Estimated by a model fitted to DFT

crystal  functional  work of separation [J m-2]
α-MoGe2(001)/hexagonal Pm(0001) junction  surrogate r2SCAN+rVV10  3
L12 VRh3(100)/cubic HoTl(111) junction  surrogate r2SCAN+rVV10  3.72
cubic BaSnO3(110)/β-TeO3(01-12) junction  surrogate r2SCAN+rVV10  2.02
cubic CoAl(100)/monoclinic CuAl(10-1) junction  surrogate r2SCAN+rVV10  5.11